A fitted model's guesses for possibly hypothetical materials (not calculations).

[ML-HSE06 on a learned potential's paths] Ba5Ta4O15 (space group P-3m1, No. 164), migration of the Ba vacancy, ion charge: 2, path: the easiest: migration barrier = 1.03 eV
[ML-r2SCAN on a learned potential's paths] In (space group Fd-3m, No. 227), migration of the In vacancy, path: the easiest: migration barrier = 0.17 eV
[ML-r2SCAN on a learned potential's paths] Ag2InGe (space group F-43m, No. 216), diffusion of interstitial Ge, path: the easiest: migration barrier = 0.16 eV
[ML-r2SCAN+rVV10 on a learned potential's paths] CuSnAsSe3 (space group P2_1/m, No. 11), migration of the As vacancy, ion charge: 1, path: the easiest: migration barrier = 0.99 eV